hexagonal C4Ga4Ge (P63mc), interstitial H atom | ML-HSE06 (remark: further charges may be stable) | transition level above valence band (+1/0): 1.39 eV
monoclinic As2CuO7Zn (P21/c), Al on the Zn site | ML-r2SCAN with HSE06 band edges (remark: further charges may be stable) | transition level above valence band (+1/0): 3.33 eV
In2MgSe5 (Pbca), F on Se's site | ML-HSE06 (remark: further charges may be stable) | transition level above valence band (+1/0): 0.74 eV
hexagonal Ni2O8Ti3 (P63mc), Se on the O site | ML-HSE06 (remark: further charges may be stable) | transition level above valence band (+1/0): 1.43 eV